Estimates, from a fitted model

For each compound: ML-estimated refractive index; ML-estimated bulk modulus [GPa]; ML-estimated Debye θ [kelvin]; ML-estimated high-frequency dielectric constant; ML-estimated band gap [eV]
La₀.₉₆B₀.₀₄F₃, 1.6 93 340 2.54 8.6
KNbGe2O7, 1.8 65 390 3.21 4.1
Cl₆K₃NaZn, 1.6 18.5 220 2.48 6.4
InO₄ScZn, 2.0 166 490 3.82 4.0
BBi₃F₁₆Sn₂, 1.6 29.5 210 2.66 4.5
Zn0.5Pd0.5S, 3.2 71 270 9.0 1.4
BBrH₄K₂O₄ (P4/nmm), 1.5 27.5 330 2.39 5.9
Cs₀.₃K₀.₇ClO₃, 1.5 17.6 230 2.33 7.8
Ca₂O₁₂Rb₂Se₃, 1.6 32.9 290 2.60 4.8
CsCoBr3, 1.8 15.8 130 3.29 2.9
CsO₄TiY, 1.9 75 360 3.66 4.2
BaZnSi2O6, 1.7 75 420 2.85 5.7
INaNd₄O₉, 2.0 106 360 3.95 3.7
Fe1.05Mn0.01Ge0.192Ru0.768H6O6, 1.9 60 460 3.69 2.2
CO₆SiTe, 1.8 40.7 370 3.30 4.7
Cu₁.₉₈Cr₀.₀₂O, 2.8 113 180 7.0 2.3
Br₆STe₄, 3.0 13.6 120 7.3 1.7
Ba₂CaCl₂O₂, 1.8 52 270 3.34 5.2
Yb3In5O12 (Ia-3d), 2.0 164 420 3.89 3.5
H₃Tl (Pnma), 2.1 16.9 160 5.1 3.6
Br₆CdK₃Na, 1.7 15.4 150 2.75 4.7
SeF₄ (selenium tetrafluoride) (P2₁2₁2₁), 1.5 10.8 190 2.43 5.9
Cs₂Mn₂O₁₂Se₃, 1.7 30.7 240 2.98 3.0
Cs2Ca2(SeO4)3, 1.6 29.8 260 2.62 4.9